Task: estimate the ML-r²SCAN result for crystalline W3Ti on amorphous ZrO2 (remark: a learned potential made the glass).
Answer: unrelaxed W_sep 3.66 J/m2

Task: estimate the ML-r2SCAN+rVV10 result for Li2SiTe3 [P21/c].
Answer: mh* 0.88 m_e

Task: estimate the ML-r²SCAN result for the (212) surface of CrNi2Ir [P42/mmc].
Answer: surface energy σ 2.47 J/m2

Task: estimate the ML-r²SCAN result for TaHf8O9(102) surface [I4/mmm].
Answer: surface energy σ 1.76 J/m2